Machine-learning estimates, not calculations

Pd(111) on top of Zn(0001) by surrogate r²SCAN+rVV10 -> ideal work of separation 3.24 J/m^2
RbLaSe2(0001) on top of rhombohedral InSe(0001) by surrogate r²SCAN+rVV10 -> ideal work of separation 0.15 J/m^2